Machine-learning estimates, not calculations

ML-HSE06 predicts that Ti at a site normally held by Ga with one Fe atom in place of a host Ga atom as its nearest neighbour in β-Ga2O3 (C2/m) has a fixed-charge binding energy (q = 0) of 0.29 eV.
estimated HSE06 predicts that an extra, interstitial N atom beside a Mg_Al substitution in wurtzite AlN has a binding energy (Fermi level at the valence band's top) of 1.68 eV.
estimated HSE06 predicts that the Na-on-Ge substitution directly beside the Li-on-Ge substitution in quartz-type GeO2 has a binding energy associated with Li_Ge(-2) + Na_Ge(-2) → Li_Ge–Na_Ge(-4) of -0.44 eV.
ML-HSE06 gives Mo on Ga's site next to interstitial Cu in zinc-blende GaAs a binding energy (positive if they attract) (Mo_Ga(-1) + Cu_i(+1) → Mo_Ga–Cu_i(0)) of 0.77 eV.
ML-estimated HSE06 predicts that the Cl_i-Ni_i pair in diamond cubic Si has a defect-pair binding energy for Cl_i(0) + Ni_i(0) → Cl_i–Ni_i(0) of 0.32 eV.
ML-HSE06 predicts that a missing O atom beside a C atom occupying an O site in fluorite CeO2 has a neutral-state association energy of 1.74 eV.
ML-HSE predicts that a defect pair of a vanadium interstitial defect and a Zr-for-Be substitution in wurtzite BeO (P6₃mc) has a binding energy of the complex (Zr_Be⁰ + vanadiumᵢ⁻¹ -> (Zr_Be–vanadiumᵢ)⁻¹, energy cost of separating the pair) of 2.97 eV.
estimated HSE06 predicts that a B_Ga substitution next to chlorine on the nitrogen site in α-GaN has a binding energy associated with B_Ga(0) + Cl_N(+2) → B_Ga–Cl_N(+2) of 1.06 eV.
ML-estimated HSE06 gives the Hf_B-V_N pair in zinc-blende BN a defect-pair binding energy for Hf_B(+1) + v_N(+2) → Hf_B–v_N(+3) of 0.77 eV.
surrogate HSE06 gives the C_O-Cl_i pair in α-Al2O3 (R-3c) a binding energy of the complex formed via C_O(+2) + Cl_i(+1) → C_O–Cl_i(+3) of 2.2 eV.
ML-predicted HSE06 gives a nearest-neighbor pair of interstitial Fe and a vacant Zn site in B4 ZnO a binding energy (positive if they attract) (Fermi level at mid-gap) of 4.23 eV.
estimated HSE06 predicts that a nearest-neighbor pair of S replacing an O atom and substitutional O on the N sublattice in sinoite (Si2N2O) has a binding energy with the Fermi level at the valence band's top of -0.5 eV.
ML-estimated HSE06 gives N on O's site next to a vacancy of Hf in monoclinic HfO2 (P21/c) a binding energy (positive if they attract) (N_O(+3) + v_Hf(0) → N_O–v_Hf(+3)) of 5.97 eV.
estimated HSE06 predicts that a nearest-neighbor pair of a C_i interstitial and Ge replacing a C atom in 4H-SiC has a pair binding energy (Ge_C(0) + C_i(+2) → Ge_C–C_i(+2)) of 0.95 eV.
estimated DFT-HSE06 predicts that a sulfur-for-oxygen substitution adjacent to vanadium in an interstitial position in monoclinic zirconium dioxide (P2₁/c) has a binding energy (positive if they attract) (S_O(0) + vanadium_i(+3) → S_O–vanadium_i(+3)) of 0.4 eV.
surrogate HSE06 predicts that substitutional arsenic on the magnesium sublattice paired with an iron atom occupying a magnesium site in B1 MgO has a fixed-charge binding energy for As_Mg(+3) + Fe_Mg(+1) → As_Mg–Fe_Mg(+4) of -1.03 eV.